amorphous In₂₂.₂Zn₁₃.₂Ga₇.₂O₅₇.₄
functional: ML-r2SCAN+rVV10
remark: a learned potential made the glass
mass density ρm: 6.3 g/cc

amorphous Se41Ga30La19Al10 oxide
functional: ML-r2SCAN with HSE06's shift
remark: a learned potential made the glass; this method failed a lab check
estimated Tauc gap: 4.7 eV

MoO₂ (101̄) (P2₁/c) contact on InGaO₃ (0001) (P6₃/mmc)
functional: ML-r2SCAN+rVV10 with HSE06 band edges
remark: this method failed a lab check
n-SBH: -0.1 eV

Ca10Cu2Bi3P3 (C2/m), (20-1) surface
functional: ML-r2SCAN+rVV10
surface formation energy: 0.7 J/m2

niobium rhodium boride (Nb₂RhB₂) (#128), migration of the boron vacancy, path: the easiest
functional: ML-r2SCAN on a learned potential's paths
activation barrier for hopping: 2.6 eV

monolayer WSSe (Se side down) on TaC(100)
functional: ML-r2SCAN+rVV10 with HSE06 band edges
remark: this method failed a lab check
n-SBH: 0.4 eV

Ti (0001) in contact with SiO₂ (001) (α-cristobalite type)
functional: ML-r2SCAN+rVV10 with HSE06 band edges
n-SBH: 2.7 eV

interface of Pb₀.₅Ba₀.₅SnO₃ with PbTiO₃ on BiScO₃(001)
functional: an ML model of a dielectric-dependent hybrid+SOC
remark: this method failed a lab check
CBM of PbTiO₃ relative to Ba₀.₅Pb₀.₅SnO₃: 0.2 eV

Ga₂AsSb (110) with a TiPdGe overlayer
functional: ML-r2SCAN
interface energy: 0.7 J/m2

SiGe (110) with a ScAs overlayer
functional: ML-r2SCAN
interface energy: 1.0 J/m2

amorphous Hf₂₂.₇Zr₅.₇Si₅O₆₆.₇
functional: ML-r2SCAN with HSE06's shift
remark: a learned potential made the glass; this method failed a lab check
estimated Tauc gap: 5.5 eV

yttrium tungsten oxide (Y₂WO₆) (#13), neutral oxygen vacancy, at the O-rich extreme
functional: ML-r2SCAN
formation enthalpy: 5.7 eV